Surrogate-model predictions

[ML-HSE06] zinc-blende GaAs [F-43m], Zr on the Ga sublattice adjacent to Ti occupying one Ga site: binding energy at E_F = the conduction band's bottom = 0.06 eV
[estimated HSE06] diamond cubic Si, nearest-neighbor pair of an extra, interstitial iron atom and an As_Si substitution: binding energy (positive if they attract) (between neutral defects) = 0.09 eV
[ML-HSE06] alpha-quartz SiO2 [P3221], Ag_Si-Zn_Si pair: energy lowering upon pairing, Ag_Si(0) + Zn_Si(-1) → Ag_Si–Zn_Si(-1) = 1.73 eV
[ML-HSE06] monoclinic HfO2, nearest-neighbour configuration of a single Sc atom replacing Hf and Si at a site normally held by Hf: binding energy for Sc_Hf(-1) + Si_Hf(+1) → Sc_Hf–Si_Hf(0) = 0.54 eV